KCuZnTiS4 (Ama2) was studied in ML-r2SCAN, where its bulk modulus equals 25.3 GPa.